Learned estimates of DFT results for real and hypothetical materials:

ML-r²SCAN+rVV10 run on WLi2SiN4 (C2, no. 5) finished: conduction-band effective mass = 0.95 m_0
ML-DFT-r2SCAN run on HfP (Fm-3m) finished: shear modulus = 85 GPa
ML-r²SCAN+U run on silver indium oxide (AgInO2) (R-3m, no. 166), (0001) slab, from the bulk band edges finished: IP = 4.28 eV
ML-DFT-r2SCAN run on Y6C2N (P21/c, no. 14) finished: ω_p = 1.63 eV
ML-DFT-r2SCAN run on BiYCa2O6 (R-3, no. 148) finished: total (electronic + ionic) dielectric constant = 18.7
ML-r²SCAN+rVV10 with HSE06 band edges run on Mo(100)/AlNbO4(001), fit 2 (remark: this method failed a lab check) finished: electron Schottky barrier = 0.67 eV
ML-r²SCAN with HSE06 band edges run on Ge(110)/AuPb2 interface (remark: this method failed a lab check) finished: electron Schottky barrier = 0.68 eV
ML-r²SCAN, quasi-harmonic to first order run on Ga6In7SbP14 (R3, no. 146) finished: mean linear thermal expansion coefficient at 300 K from r2SCAN = 5.8 ppm/°C
ML-HSE06 with spin–orbit coupling run on AlxGa1−xAs (x = 0.1875)/AlAs1−xSbx (x = 0.5) heterostructure on GaAs(001) (remark: this method failed a lab check) finished: CBO (AlAs0.5Sb0.5 − Al0.1875Ga0.8125As) = -0.10 eV
an ML model of a dielectric-dependent hybrid with spin–orbit coupling run on β-AlxIn1−xGaO3 (x = 0.75)/β-(AlxGa1−x)2O3 (x = 0.375) heterostructure on β-In0.25Ga1.75O3(010) (remark: this method failed a lab check) finished: CBO (β-Al0.75Ga1.25O3 − β-Al0.75In0.25GaO3) = 0.21 eV
ML-DFT-HSE06 run on silica (SiO2) (I-42d, no. 122), N_O defect (remark: further charges may be stable) finished: (0/+1) CTL above the VBM = 1.15 eV
ML-r²SCAN+rVV10 run on PtF4(010) on Cr(100) (remark: this method failed a lab check) finished: work of separation = 4.19 J/m²